Compound & Space group & System & Method & Remark & Result \\
\hline
Ba3Nb2O8 & R-3m & - & ML-r2SCANh & - & formation enthalpy -3.17 eV atom⁻¹ \\
Mg3Zn3PdO8 & R-3m & Mg on O's site, in the growth that favours it most & ML-r2SCAN with HSE06 band edges & further charges may be stable & formation energy (E$_{F}$ = E$_{g}$/2) 5.21 eV \\
Cs$_{2}$KCeBr$_{6}$ & #225 & Br vacancy migration, ion charge: -1, path: the easiest & ML-r2SCAN+U+rVV10 on a learned potential's paths & - & barrier height for migration 0.42 eV \\
NaAlCd$_{4}$InAgO$_{8}$ & #109 & - & ML-DFT-r2SCAN & - & electronic contribution to the dielectric constant from r2SCAN 4.80 \\